ML-DFT (r2SCAN) predicts that Ni5Ti6 [Cm] has a heat of formation of -0.36 eV/atom. ML-r²SCAN+rVV10 predicts that Hf3TiS8 [R-3m] has a B$_0$ of 37.1 GPa. ML-r²SCAN+rVV10 gives amorphous Al43Sc32Hf25 oxynitride with 29% N (remark: a learned potential made the glass) a gravimetric density of 5.34 g/cm3. ML-DFT (r2SCAN) predicts that FePd$_2$Ir$_5$ [P4/mmm] has a modulus of rigidity (G) of 143 GPa. ML-r²SCAN with HSE06's shift gives a-B$_{0.7}$Si$_{0.3}$O$_x$N$_y$ (N/(N+O) = 0.83) (remark: a learned potential made the glass; this method failed a lab check) an estimated Tauc gap of 4.36 eV. ML-r²SCAN+rVV10 on a learned potential's paths predicts that $\mathrm{V_{Ca}}$ migration in CaTe [Fm$\bar{3}$m] (ion charge: 2, path: the easiest) has an E$_{mig}$ of 1.63 eV. ML-DFT (r2SCAN) predicts that the (001) facet of LaRhZn [Pnma] has a γ$_{surf}$ of 1.12 J m-2. ML-r²SCAN with HSE06 band edges gives interstitial O in SbP5O14 [Pnma] (in the growth that favours it most) (remark: further charges may be stable) a formation energy with the Fermi level at midgap of 1.57 eV. ML-r²SCAN+rVV10 predicts that NdSn2Sb [P4/mmm] has a heat of formation of -0.57 eV/atom. ML-hybrid DFT (HSE06) predicts that RaGaThN3 [P1] has an estimated band gap of 2.70 eV. ML-r²SCAN+rVV10 with HSE06 band edges gives Sn(100) in contact with sinoite-structured Si$_2$N$_2$O(110) a Schottky barrier to the conduction band of 4.21 eV. ML-DFT (r2SCAN) gives the (10$\bar{1}$1) facet of La$_7$Co$_9$ [P$\bar{6}$m2] a work function φ of 2.73 eV. ML-hybrid DFT (HSE06) gives Bi3ScMo2O12 [C2/c] an estimated band gap of 3.89 eV. ML-optB86b-vdW predicts that ordered Ba$_{0.75}$Sr$_{0.75}$Ca$_{0.5}$Si [Ibam] has an estimated band gap of 0.05 eV. ML-r²SCAN+rVV10 with HSE06 band edges gives I4/mmm NbPd3(101) on P-3m1 TiS2(0001) (remark: this method failed a lab check) a Schottky barrier to the conduction band of 0.20 eV. ML-r²SCAN+rVV10 gives a-C$_{0.35}$Si$_{0.29}$N$_{0.24}$H$_{0.12}$ (2.996 g/cm3) (remark: a learned potential made the glass) a formation energy per atom (E$_{form}$) of -0.22 eV/atom. ML-r²SCAN+rVV10 with HSE06 band edges predicts that P4/ncc Sr3SiO5(110) on R-3 MgPdF6(21-3-2) has a valence band discontinuity ΔE$_v$ (positive if higher in Sr$_3$SiO$_5$) of 3.01 eV. ML-DFT (r2SCAN) predicts that Li2CeMnH8 [P-3m1] has a m$_e$* of 5.5 m0. ML-r²SCAN+rVV10 gives the (011) facet of Na$_2$PbO$_2$ [P$\bar{1}$] a γ$_{surf}$ of 0.40 J m-2. ML-r²SCAN+rVV10 gives CsLuBeSe$_3$ [Cmcm] a valence-band hole effective mass of 0.64 m0. ML-DFT (r2SCAN) gives an amorphous SiO$_2$–HfO$_2$ dielectric stack incorporating a layer of Ir–Mg–O with cation fractions of 75% Ir and 25% Mg (remark: a learned potential made the glass; this method failed a lab check; the HfO2 is largely crystalline) a threshold-voltage change (ΔV$_{TH}$) of -0.375 V. ML-r²SCAN+rVV10 gives Ho$_2$O$_3$(110) (Ia$\bar{3}$) on an AlN(10$\bar{1}$0) (P6$_3$mc) substrate (remark: this method failed a lab check) a W$_{sep}$ of 2.34 J m-2. ML-r²SCAN+U gives TiNpSrO6 [P-31c] a heat of formation of -3.24 eV/atom. ML-r²SCAN+rVV10 gives CaNp$_2$Te$_6$ [C2/m] an estimated band gap of 0.00 eV.